Rough figures, taken from calculations and perturbed at random.

For Be in place of Al or In at the interface of In0.5Al0.5As on InP(001) (0.72×10¹⁴ per cm²), we find the approximate DFT-r2SCAN segregation energy from bulk InP to be about -0.1 eV.
For reference, the approximate PBE0 binding energy Eb for (N_O–Y_Zr)⁺³ formed from N_O⁺⁴ + Y_Zr⁻¹ (energy released on pairing) for the (N_O–Y_Zr) defect complex in monoclinic ZrO2 is about 1.52 eV.
In approximate DFT-HSE06, the segregation energy from bulk In0.5Ga0.5P associated with antimony sitting on arsenic or phosphorus sites where the In0.5Ga0.5P layer meets the underlying GaAs(001) (1.56 × 10¹⁴ atoms per square centimeter) is about -0.07 eV.
Here the segregation energy from bulk GaAs for Be in place of Ga or In at the interface of In0.25Ga0.75As on GaAs(001) (1.56×10¹⁴ per cm²) is given by approximate DFT-r2SCAN as -0.1 eV.
Modelling diffusion of interstitial Co in bixbyite In2O3 (Ia-3, q = +2, unpaired electrons: 3) with approximate DFT-r2SCAN, one finds that the migration barrier in all three dimensions is 0.46 eV.
The predicted electron Schottky barrier shift ΔφBn for Sb for Si in plane 5 (site 1, with 4 Si as neighbours) at a contact of amorphous Ti0.50Si0.50 on Si, sample 14, using approximate r²SCAN (VASP, relaxed, spin orbit: False), is about -0.7 eV.
